{"formula": "AsWRh6", "sg": "No. 187", "xc": "ML-r2SCAN meta-GGA", "longitudinal speed of sound [km s⁻¹]": 5.8}
{"formula": "GaMg", "sg": "Cmme", "xc": "ML-r2SCAN meta-GGA", "longitudinal speed of sound [km s⁻¹]": 4.8}
{"formula": "intermetallic CoMnAl5", "sg": "No. 123", "xc": "ML-r2SCAN meta-GGA", "longitudinal speed of sound [km s⁻¹]": 7.1}
{"formula": "AlYTeO6", "sg": "No. 163", "xc": "ML-r2SCAN meta-GGA", "longitudinal speed of sound [km s⁻¹]": 7.3}
{"formula": "rubidium yttrium fluoride (Rb3YF6)", "sg": "No. 225", "xc": "ML-r2SCAN meta-GGA", "longitudinal speed of sound [km s⁻¹]": 3.6}
{"formula": "magnesium zinc copper silicide (MgZnCu2Si2)", "sg": "No. 174", "xc": "ML-r2SCAN meta-GGA", "longitudinal speed of sound [km s⁻¹]": 5.5}
{"formula": "Ba2YSn2", "sg": "P4/mbm", "xc": "ML-r2SCAN meta-GGA", "longitudinal speed of sound [km s⁻¹]": 3.5}
{"formula": "ZrSi3S8", "sg": "No. 70", "xc": "ML-r2SCAN+rVV10", "longitudinal speed of sound [km s⁻¹]": 4.0}
{"formula": "CuSrSbTeSe2", "sg": "No. 2", "xc": "ML-r2SCAN meta-GGA", "longitudinal speed of sound [km s⁻¹]": 3.1}
{"formula": "MgAl21Zn8Pd34", "sg": "R-3m", "xc": "ML-r2SCAN meta-GGA", "longitudinal speed of sound [km s⁻¹]": 5.1}
{"formula": "intermetallic Hf2Cr3Au", "sg": "No. 166", "xc": "ML-r2SCAN meta-GGA", "longitudinal speed of sound [km s⁻¹]": 4.3}
{"formula": "scandium zirconium germanide (Sc2ZrGe3)", "sg": "No. 63", "xc": "ML-r2SCAN meta-GGA", "longitudinal speed of sound [km s⁻¹]": 5.7}
{"formula": "SnZn3Mn2O18F6", "sg": "No. 15", "xc": "ML-r2SCAN+U", "longitudinal speed of sound [km s⁻¹]": 5.2}
{"formula": "bismuth rhodium germanide (BiRh2Ge)", "sg": "No. 123", "xc": "ML-r2SCAN meta-GGA", "longitudinal speed of sound [km s⁻¹]": 4.1}
{"formula": "potassium silver sulfide (KAgS)", "sg": "No. 11", "xc": "ML-r2SCAN+rVV10", "longitudinal speed of sound [km s⁻¹]": 3.0}
{"formula": "Sr3V6Sn12BiPd", "sg": "P1", "xc": "ML-r2SCAN meta-GGA", "longitudinal speed of sound [km s⁻¹]": 3.9}